Surrogate-model predictions

orthorhombic Cr3C2(100)/tetragonal Zr3Te(100) by estimated r2SCAN+rVV10 → work of separation 4.09 J m-2
cubic Cu(100)/tetragonal ZnSnAs2(100) by estimated r2SCAN+rVV10 (remark: this method failed a lab check: work of separation) → work of separation 1.92 J m-2